Surrogate-model predictions

Task: estimate the ML-r2SCAN result for Ni migration by the interstitial mechanism in BAs (space group F-43m) (zinc-blende, charge +1).
Answer: migration barrier 1.23 eV

Task: estimate the estimated HSE06 result for silicon-vacancy-assisted migration of silicon-site iodine in 4H-carborundum (doubly positive).
Answer: migration barrier 5.95 eV

Task: estimate the ML-estimated r2SCAN result for Zn migration by the vacancy mechanism in Si (space group Fd-3m) (diamond-cubic, on Si's site, paired with a vacancy of Si, charge -2).
Answer: migration barrier 1.39 eV

Task: estimate the estimated r2SCAN result for gallium-vacancy-assisted migration of gallium-site boron in gallium(III) antimonide (GaSb) (doubly negative).
Answer: migration barrier 2.09 eV

Task: estimate the ML-estimated r2SCAN result for N_i migration in cadmium(II) telluride (CdTe) (singly negative).
Answer: migration barrier 0.98 eV

Q: What does ML-predicted r2SCAN give for Fe_i migration in anatase titania (doubly positive)?
A: The migration barrier is 0.8 eV.

Q: What does ML-predicted r2SCAN give for Se migration by the interstitial mechanism in ZrO2 (space group P21/c) (monoclinic, charge 0)?
A: The migration barrier is 1.85 eV.

Q: What does ML-r2SCAN give for Ba_i migration in germanium (Ge) (doubly positive)?
A: The migration barrier is 1.54 eV.